| Compound | Symmetry | Functional | Conduction-band effective mass [m_0] |
|---|---|---|---|
| CsNa2YCl6 | R3 | ML-r²SCAN+rVV10 | 8.8 |
| BaAuScSe3 | P21/m | ML-r²SCAN+rVV10 | 0.44 |
| Rb3LiPu2GeS7 | Pc | ML-r²SCAN+rVV10 | 17.0 |
| K3Gd(Hf2O4)3·3H2O | P-1 | ML-r²SCAN+rVV10 | 2.9 |